glassy C-Ta-P-O (19 at.% Ta, 18 at.% P and 11 at.% O, balance C, 2.955 g/cm3)
functional: ML-r2SCAN+rVV10
remark: a learned potential made the glass
formation energy: -0.11 eV/atom

V4GaC2 [P63/mmc]
functional: ML-r2SCAN
bulk modulus: 211 GPa

Bi2O2S(021) on a monoclinic BiVO4(010) substrate
functional: ML-r2SCAN+rVV10
remark: this method failed a lab check
work of separation: 0.55 J/m²

ScCuO3 [No. 57]
functional: ML-HSE06, on the structure from r2SCAN
electronic permittivity in HSE06: 6.32

InCrAsS6 [No. 102]
functional: ML-HSE06
estimated band gap: 0.59 eV

Ba2InMoO6 [No. 139]
functional: ML-r2SCAN+U
hole mass: 6.1 m_e

Nd7Ba9O28 [No. 6]
functional: ML-r2SCAN+U
energy of formation: -2.77 eV per atom

amorphous Zr71Al29 oxynitride with 20% N
functional: ML-r2SCAN+rVV10
remark: a learned potential made the glass
formation energy: -3.10 eV/atom

A15 W(110) on a K2S(110) substrate
functional: ML-r2SCAN+rVV10
remark: this method failed a lab check
work of separation: 1.47 J/m²

La15Si9Sb10P6Ir5 [No. 189]
functional: ML-r2SCAN
plasma frequency: 2.03 eV

In0.9375Ga0.0625As0.5625P0.4375/In0.5Al0.5As0.625P0.375 heterostructure (substrate: InP(001))
functional: ML-HSE06+SOC
remark: this method failed a lab check
electron barrier from the first layer into the second: 0.65 eV

RbSr4Sn2B9O21 [No. 1]
functional: ML-r2SCAN
hole mass: 9.8 m_e

RbTbIBr3 [No. 4], V_Br (q = 0) defect, Br-rich
functional: ML-r2SCAN
defect formation energy: 3.92 eV

Sn3MoCo4 [No. 229]
functional: ML-r2SCAN
estimated band gap: 0.00 eV

Mg6TiO8 [No. 225], Al_Ti defect, in the growth that favours it most
functional: ML-r2SCAN with HSE06 band edges
remark: further charges may be stable
formation energy with Fermi level in mid gap: 0.03 eV

amorphous Zr81B19
functional: ML-r2SCAN
remark: a learned potential made the glass
formation energy: -0.08 eV/atom

La2SmSi2 [No. 119]
functional: ML-r2SCAN
energy of formation: -0.70 eV per atom

CuBiO2 [R-3m], Bi and Cu on each other's sites, charge: 0
functional: ML-r2SCAN
energy to exchange two nearby atoms: 1.75 eV

aluminum containing dissolved thallium at 850 kelvin
functional: ML-r2SCAN
free energy of segregation to grain boundaries: -0.74 eV

Li3Pa2NbAl6N12 [No. 4]
functional: ML-r2SCAN+rVV10
energy of formation: -1.50 eV per atom

Ta3GeTe3 [No. 176]
functional: ML-r2SCAN+rVV10
shear modulus: 44.2 GPa

glassy Sb-Te-S (32 at.% Te and 21 at.% S, balance Sb)
functional: ML-r2SCAN+rVV10
remark: a learned potential made the glass
density: 5.39 g/cm³

Cr2O3(01-12)/Y2MoO6(010) interface, coincidence cell 2
functional: ML-r2SCAN+rVV10 with HSE06 band edges
valence offset (film less substrate): 0.62 eV

InGe2SbO8 [P2/c], (211) surface
functional: ML-r2SCAN
ionization potential: 7.65 eV